# Properties predicted by machine learning for known or invented materials

With ML-r2SCAN meta-GGA, we obtain for In4Mg2Sr(1 0 0) (space group I4/mmm) a specific surface energy of 0.6 J m-2.

Calculations on LaMg2Al3 (space group P4/mmm) with ML-r2SCAN meta-GGA yield an unscreened plasma frequency of 4.7 eV.